Neither calculated nor measured, every value below is a machine-learned model's estimate of what the named method would find. Some random noise has been added.

Q: What is the ML-predicted r2SCAN solute segregation energy (energy with the dopant at its preferred interface site less that with it in the semiconductor) for the vanadium interstitial sitting between the Mo3Ge film and the Si(111) surface (remark: an idealized interface)? A: -2.54 eV.
Using ML-predicted r2SCAN, we find that the interfacial work of separation for RuAl(110) on rock salt-type TiC(001) with 0.42 ML of H where the two meet (remark: not checked against measurements) is 1.7 J/m².
Checked the ML-predicted r2SCAN+rVV10 separation energy per unit area (after relaxation, impurity kept on the side that minimizes the energy) for the Au(111)/V-ended SrVO3(001) (cubic perovskite structure) interface after the addition of 1.1e15 atoms/cm² of B (remark: this method has passed no lab check, and failed one on pairs that react) and got 2.0 J/m2.
Next is a single As atom replacing Si in the interfacial region of amorphous Dy0.6Hf0.4O1.7/SiGe3(001) (remark: an idealized interface; a learned potential made the glass), where ML-predicted r2SCAN puts the minimum segregation energy (interface minus semiconductor interior, at the most favourable site) at about -0.7 eV.
For substitutional Mg at the interface of Fe on Ge(110) (remark: an idealized interface), the segregation energy per dopant atom at the ML-predicted r2SCAN level of theory is about -1.6 eV.
If you need the pairing energy (isolated neutral defects minus neutral pair, positive if bound) for the nearest-neighbour configuration of Br at a site normally held by S and a vacancy left by a missing Mo atom in MoS2 (P63/mmc), ML-predicted HSE06 gives 1.8 eV.
For substitutional Sb on the Si site at the interface of Si(111) with an overlayer of Ni3Ge (remark: an idealized interface), we find the ML-predicted r2SCAN energy of segregation (dopant at the optimal interface site minus dopant in the semiconductor) to be -0.3 eV.
The ML-predicted r2SCAN functional places the segregation energy (best interface site versus semiconductor bulk, negative values favour pile-up) for the Ag_i defect at an interface site in the Os/Ge(111) stack (remark: an idealized interface) at -1.6 eV.
ML-predicted r2SCAN+rVV10 | the NiAl(110)/α-MoB-type WB(110) junction incorporating B at an areal density of 8.9 nm^-2 (remark: this method has passed no lab check, and failed one on pairs that react) | interfacial work of separation (both surfaces relaxed, impurity retained by the one that binds it more strongly) | 3.30 J/m²
For reference, the ML-predicted HSE06 defect-pair binding energy for Cu at a site normally held by Ge and interstitial Cu side by side in germanium (remark: all defects neutral) is 1.3 eV.
The entry for the Os (hcp)/SiGe(001) heterointerface hosting one Au atom in an interstitial position (remark: an idealized interface) records the ML-predicted r2SCAN bulk-to-interface transfer energy (dopant energy at the best interface site minus that in the semiconductor) as -2.49 eV.
The segregation energy (dopant energy at the best interface site minus that inside the semiconductor) obtained with ML-predicted r2SCAN for interstitial Mo at an interface site in the GdSi2/Si(001) stack (remark: an idealized interface) is -3.3 eV.
The table lists the ML-predicted HSE06 defect-pair binding energy for the nearest-neighbour configuration of a vacant Al site and Pd on the Al sublattice in α-Al2O3 (remark: all defects neutral) as 1.9 eV.
For a system consisting of Ni at a site normally held by Si next to Mg at a site normally held by Si in Si (Fd-3m) (remark: all defects neutral), the ML-predicted HSE06 defect-defect binding energy is 1.1 eV.
Note on the 1NN complex of a single B atom replacing Mo with the H_S substitutional defect in monolayer MoS2: complex binding energy (sum of the two neutral formation energies minus that of the neutral pair) with ML-predicted HSE06 is about 1.5 eV.
Note on an interface between Ir2Si (Co2Si type) and Si(111) containing Zn on a host lattice site (remark: an idealized interface): energy of segregation (dopant at the optimal interface site minus dopant in the semiconductor) with ML-predicted r2SCAN is -0.9 eV.
For the interface between Cu(111) and rock salt-type TiN(001) containing 5.6 S atoms per square nanometre (remark: this method has passed no lab check, and failed one on pairs that react), the relaxed work of separation (impurity left on the energetically preferred surface) at the ML-predicted r2SCAN+rVV10 level of theory is 1.2 J/m2.
